Surrogate-model predictions

| Crystal | Symmetry | Case | Theory | Result |
|---|---|---|---|---|
| o-hafnium dioxide | Pca21, orthorhombic | complex of substitutional boron on the hafnium site and substitutional phosphorus on the hafnium site (BHf–PHf) | estimated HSE06 | binding energy for (B_Hf–P_Hf)^-2 from B_Hf^-1 + P_Hf^-1 (energy cost of separating the pair) 0.84 eV |
| 4H-SiC | P63mc | N on C's site next to Se on Si's site | surrogate HSE06 | binding energy for (N_C–Se_Si)^+2 from N_C^+1 + Se_Si^+1 (energy cost of separating the pair) -0.1 eV |